ML-r2SCAN with HSE06 band edges predicts that the AlN(000-1)–Sn interface (remark: this method failed a lab check) has a hole barrier of 2.61 eV.

ML-r2SCAN with HSE06 band edges gives the 6H-SiC(000-1)–GdB₂ interface (remark: this method failed a lab check; 4f levels left out) a hole barrier of 0.99 eV.

ML-r2SCAN with HSE06 band edges gives Au2Pb on Si(111) (remark: this method failed a lab check) a hole barrier of 0.37 eV.

ML-r2SCAN with HSE06 band edges gives the Si(100)–Hf₂Au interface, with segregated C (remark: this method failed a lab check) a hole barrier of 0.80 eV.

ML-r2SCAN with HSE06 band edges predicts that the F-terminated diamond(110)–TiAl interface (remark: this method failed a lab check) has a hole barrier of 4.42 eV.

ML-r2SCAN with HSE06 band edges predicts that the Ge(100)–WRh₃ interface (remark: this method failed a lab check) has a hole barrier of 0.02 eV.

ML-r2SCAN with HSE06 band edges gives the InGaAs₂(110)–PdGa interface (remark: this method failed a lab check) a hole barrier of 0.47 eV.

ML-r2SCAN with HSE06 band edges gives the GaN(10-10)–CuS interface (remark: this method failed a lab check) a hole barrier of 1.88 eV.

ML-r2SCAN with HSE06 band edges gives the diamond(110)–LaZn₄ interface (remark: this method failed a lab check) a hole barrier of 1.19 eV.

ML-r2SCAN with HSE06 band edges predicts that the CdTe(001)–Ta₂AlC interface (remark: this method failed a lab check) has a hole barrier of 0.93 eV.

ML-r2SCAN with HSE06 band edges gives the SiGe(110)–PdSn₄ interface (remark: this method failed a lab check) a hole barrier of 0.18 eV.

ML-r2SCAN with HSE06 band edges predicts that the GaN(000-1)–Pt₂Si interface (remark: this method failed a lab check) has a hole barrier of 2.30 eV.

ML-r2SCAN with HSE06 band edges predicts that the AlGaAs₂(110)–NbRh₃ interface (remark: this method failed a lab check) has a hole barrier of 0.89 eV.

ML-r2SCAN with HSE06 band edges gives the Si(110)–RuO₂ interface, with segregated Bi (remark: this method failed a lab check) a hole barrier of 0.73 eV.

ML-r2SCAN with HSE06 band edges gives CaSi on GaSb(110) (remark: this method failed a lab check) a hole barrier of 0.28 eV.

ML-r2SCAN with HSE06 band edges gives the Ge(111)–YSn₃ interface (remark: this method failed a lab check) a hole barrier of 0.24 eV.